Surrogate-model predictions for possibly hypothetical materials (not first-principles results)

Calculations on amorphous Si0.7La0.13B0.11Ge0.06O1.88 with ML-r2SCAN+rVV10 (remark: a learned potential made the glass) yield an energy of formation ΔEf of -3.0 eV atom⁻¹.
Calculations on amorphous Si–B–H (7 at.% Si, 58 at.% B and 35 at.% H, ρ = 2.166 g/cm³) with ML-r2SCAN+rVV10 (remark: a learned potential made the glass) yield an energy of formation ΔEf of 0.2 eV atom⁻¹.
With ML-r2SCAN+rVV10, we obtain for amorphous Si54Co32Al14 oxide (remark: a learned potential made the glass) an energy of formation ΔEf of -2.7 eV atom⁻¹.
With ML-r2SCAN+rVV10, we obtain for amorphous Ge15Se40Te45 (remark: a learned potential made the glass) an energy of formation ΔEf of 0.0 eV atom⁻¹.
Calculations on amorphous Co63Al18Ta11Ti8 with ML-DFT (r2SCAN) (remark: a learned potential made the glass) yield an energy of formation ΔEf of -0.1 eV atom⁻¹.
With ML-r2SCAN+rVV10, we obtain for amorphous Ti0.74In0.26O1.87 (remark: a learned potential made the glass) an energy of formation ΔEf of -3.0 eV atom⁻¹.
Calculations on amorphous Ta0.37Zr0.32La0.31O2.03 with ML-r2SCAN+rVV10 (remark: a learned potential made the glass) yield an energy of formation ΔEf of -3.5 eV atom⁻¹.
Calculations on amorphous Co60Al40 oxide with ML-r2SCAN+rVV10 (remark: a learned potential made the glass) yield an energy of formation ΔEf of -2.3 eV atom⁻¹.